These notes report only estimates from a machine-learned model of what the named methods would give, not calculations or measurements. Some random noise has been added.

Evaluating the relaxed work of separation for Mo(110) on NbB(010) with a sheet density of 1.3e15 C atoms per cm² trapped beneath the film (remark: this method has passed no lab check, and failed one on pairs that react) with ML-predicted r2SCAN+rVV10 gives 4.03 J m⁻².
Within the ML-predicted r2SCAN approximation, the relaxed separation energy per unit area for a layer of Ba(110) on a substrate of Sc₂O₃(110) with 1.50 ML of H sandwiched between them (remark: not checked against measurements) takes the value about 0.9 J m⁻².
If ML-predicted r2SCAN is used for the Au(001)-on-IrO₂(100) interface carrying F at 10.6 atoms per nm² (remark: not checked against measurements), the resulting interfacial work of separation (both surfaces relaxed, impurity retained by the one that binds it more strongly) is about 1.65 J m⁻².
Checked the ML-predicted r2SCAN film-substrate work of separation (including relaxation, with the impurity remaining on the surface where it is more stable) for a layer of CuAu(101) on a substrate of NaF(001) with 8.8 F atoms per square nanometre sandwiched between them (remark: not checked against measurements) and got about 0.4 J m⁻².
[ML-predicted r2SCAN] The relaxed work of separation (cost per unit area of detaching the film, with the impurity on the more favourable face) for a film of Na(110) on LaAlO₃(112̄0) with Cl at a coverage of 1.50 ML at the interface (remark: not checked against measurements) is 0.76 J m⁻².
ML-predicted r2SCAN+rVV10 relaxed separation work for RuAl(110) on TaB(111) with 2.9 atoms of S per square nanometre trapped beneath the film (remark: this method has passed no lab check, and failed one on pairs that react): 2.5 J m⁻².
For the work of separation (relaxed separated slabs minus the joined interface, per unit area, with the impurity on its preferred side) of an overlayer of Cu(111) on B-terminated MgB₂(101̄4) with C impurities at 6.8e14 cm⁻² at the buried interface (remark: not checked against measurements), ML-predicted r2SCAN yields 1.36 J m⁻².
For the CuPd(110)/PdCoO₂(011̄2) junction incorporating Si at an areal density of 13.5 nm^-2 (remark: this method has passed no lab check, and failed one on pairs that react), ML-predicted r2SCAN+rVV10 gives the relaxed work of separation as about 2.7 J m⁻².
Based on ML-predicted r2SCAN, the interfacial work of separation (both surfaces relaxed, impurity retained by the one that binds it more strongly) for an overlayer of Os(0001) on MoN(101̄0) with Mg impurities at 3.1e14 cm⁻² at the buried interface (remark: not checked against measurements) is estimated at 1.0 J m⁻².
Next is the Sc(0001)/TaN-terminated ε-TaN-structured TaN(0001) stack with B at 11.4 atoms per nm² between the layers (remark: not checked against measurements), where ML-predicted r2SCAN puts the work of separation after relaxation at 3.0 J m⁻².
Within ML-predicted r2SCAN+rVV10, the impurity-modified work of separation for Cu(001) in contact with baddeleyite-structured ZrO₂(1̄11) across an interface containing 4.5e14 H atoms per square centimetre (remark: this method failed a lab check: a work of adhesion's change between two substrates) comes to 1.08 J m⁻².
Our ML-predicted r2SCAN+rVV10 estimate of the film-substrate work of separation (including relaxation, with the impurity remaining on the surface where it is more stable) for W-terminated W₂B(001) coated with Sn(100), with N at a dose of 9.7e14 cm^-2 at the boundary (remark: this method has passed no lab check, and failed one on pairs that react) is 1.2 J m⁻².
Property: relaxed film-substrate work of separation; system: the CuAu(101)/TaC(001) boundary decorated with S at an areal density of 3.8 nm^-2 (remark: this method has passed no lab check, and failed one on pairs that react); ML-predicted r2SCAN+rVV10 value: 1.09 J m⁻².
